These calculated values have been blurred a little, so none is exact.

In the approximate r2SCAN description of Au migration by the interstitial mechanism in BN (P63/mmc, hexagonal, charge +1), the migration barrier within the (0 0 1) plane is about 0.29 eV.
For a pair made of La substituting for Hf and Si on the Hf site in zircon-type HfSiO4, we find the approximate r2SCAN Eb for La_{Hf} (q = -1) + Si_{Hf} (q = -1) ⇌ (La_{Hf}–Si_{Hf}) (q = -2) (positive means attraction) to be about 0.25 eV.
For the Ag(111)/single-layer SnO contact, we find the approximate r²SCAN+rVV10 work of adhesion W_adh for rigid separation to be 0.7 J/m^2.
Within approximate HSE06, the migration barrier within the (0 0 1) plane for diffusion of interstitial B in orthorhombic Si2N2O (Cmc2_1, q=-1) comes to about 3.23 eV.
